| Crystal | Symmetry | Theory | CBM effective mass [mₑ] |
|---|---|---|---|
| ordered Rb0.5K0.5GaH4 | R-3 | ML-r2SCAN | 0.62 |
| Ni2BiSbO6 | R3 | ML-r2SCAN+U | 1.38 |
| InBeSiN3 | P21 | ML-r2SCAN | 0.34 |
| La4N2SeO2 | C2/m | ML-r2SCAN+rVV10 | 1.03 |
| Co3KO4 | P3121 | ML-r2SCAN+U | 4.0 |
| C10F10Br2Cu2N2 | P-1 | ML-r2SCAN+rVV10 | 5.4 |
| C20H20AgF6N4P | I-4 | ML-r2SCAN+rVV10 | 5.6 |
| PuPb3Na2Se6 | C2/m | ML-r2SCAN+rVV10 | 13.2 |
| C10H10AuCl5P2 | Ibam | ML-r2SCAN+rVV10 | 2.64 |
| Pb2MoLa4FrS10 | P21 | ML-r2SCAN+rVV10 | 4.5 |
| W2EuKO8 | C2/c | ML-r2SCAN | 34 |
| RbVO9Se2 | Ima2 | ML-r2SCAN | 3.4 |